ML-r²SCAN+rVV10 predicts that the (001) surface of Fr2In2As2O in C2/m (from the bulk band edges) has an ionisation energy of 2.87 eV.
ML-hybrid DFT (HSE06) predicts that the (110) surface of ZnInGaSeS3 in P1 (from the bulk band edges) has an ionisation energy of 7.02 eV.
ML-DFT (r2SCAN) gives ordered Ba0.5Sr0.5Mo0.5W0.5O4(11-3) in P-1 (from the bulk band edges) an ionisation energy of 7.44 eV.
ML-r²SCAN+U predicts that MgMn2F6(210) in P42/mnm (from the bulk band edges) has an ionisation energy of 6.72 eV.
ML-DFT (r2SCAN) predicts that LiAgSb2Se4(101) in P21/m (from the bulk band edges) has an ionisation energy of 4.83 eV.
ML-r²SCAN+rVV10 predicts that LaAgTe2(100) in P-421m (from the bulk band edges) has an ionisation energy of 5.65 eV.
ML-DFT (r2SCAN) gives CdAgBTe3(102) in I-42d (from the bulk band edges) an ionisation energy of 5.08 eV.
ML-hybrid DFT (HSE06) predicts that GeTe2Br4(-111) in P-1 (from the bulk band edges) has an ionisation energy of 6.58 eV.
ML-r²SCAN+rVV10 predicts that BeGaSiTe9P9(001) in I-42d (from the bulk band edges) has an ionisation energy of 5.17 eV.
ML-r²SCAN+rVV10 predicts that the (120) surface of K6MgHg2Te6 in Ibam (from the bulk band edges) has an ionisation energy of 4.24 eV.
ML-DFT (r2SCAN) gives Hf2Pt2InAs(110) in I-42d (from the bulk band edges) an ionisation energy of 4.44 eV.
ML-DFT (r2SCAN) gives Li2SrSnS4(100) in I-42m (from the bulk band edges) an ionisation energy of 6.84 eV.
ML-hybrid DFT (HSE06) gives CaEuI4(110) in P2/m (from the bulk band edges) an ionisation energy of 5.45 eV.
ML-r²SCAN+rVV10 predicts that the (10-14) surface of SnMgTe2 in R-3m (from the bulk band edges) has an ionisation energy of 4.01 eV.
ML-hybrid DFT (HSE06) gives the (20-1) surface of TlHg2Nb3O10 in Pm (from the bulk band edges) an ionisation energy of 7.17 eV.
ML-DFT (r2SCAN) gives a (112) slab of yttrium tantalate (YTaO4) in I41/a (from the bulk band edges) an ionisation energy of 7.86 eV.
ML-hybrid DFT (HSE06) gives Sr3BeNb2O9(112) in P-42m (from the bulk band edges) an ionisation energy of 6.93 eV.
ML-hybrid DFT (HSE06) predicts that CaAg(SeO4)2(20-1) in C2/m (from the bulk band edges) has an ionisation energy of 8.82 eV.
ML-hybrid DFT (HSE06) gives LaScTe3(021) in Cmcm (from the bulk band edges) an ionisation energy of 5.35 eV.
ML-hybrid DFT (HSE06) predicts that Ba2La4TlSbO12(11-1) in Cc (from the bulk band edges) has an ionisation energy of 5.46 eV.
ML-DFT (r2SCAN) predicts that a (010) slab of barium metaniobate (BaNb2O6) in Cc (from the bulk band edges) has an ionisation energy of 6.33 eV.
ML-DFT (r2SCAN) gives La2PuN4(201) in Pbam (from the bulk band edges) an ionisation energy of 3.14 eV.
ML-r²SCAN+rVV10 predicts that a (10-10) slab of gallium arsenide (GaAs) in P63mc (from the bulk band edges) has an ionisation energy of 5.01 eV.
ML-DFT (r2SCAN) gives NaScP2S6(011) in P-1 (from the bulk band edges) an ionisation energy of 6.23 eV.